ordered SrSi$_{0.75}$Ge$_{0.25}$O$_3$ (P$\bar{1}$), O self-interstitial by ML-r²SCAN with HSE06 band edges (remark: further charges may be stable) -> ε(0/−) − E$_v$ 2.70 eV
amorphous Ga35Si7Te58 by ML-r²SCAN+D3 (remark: a learned potential made the glass) -> predicted energy gap excluding band tails 1.34 eV
body-centered tetragonal In (101)/chalcopyrite MgGeAs$_2$ (101) interface by ML-r²SCAN+rVV10 with HSE06 band edges (remark: this method failed a lab check) -> electron barrier height 0.81 eV
ordered Zr$_{0.5}$Ti$_{0.5}$Ge$_2$S$_4$ (Pbam) by ML-r²SCAN+rVV10 -> predicted VBM–CBM gap 0.32 eV
CaInReN4 (Imma) by ML-DFT-r2SCAN -> bulk elastic modulus 123 GPa
PtGe/InGaP$_2$ (001) interface by ML-DFT-r2SCAN -> specific interface energy γ$_i$ 0.66 J m⁻²
Zr$_2$RuPtBi$_2$ (I$\bar{4}$2d) by ML-DFT-r2SCAN -> G 56 GPa
TiRu/Si (111) interface, with Se segregated at the interface by ML-DFT-r2SCAN -> specific interface energy γ$_i$ 0.71 J m⁻²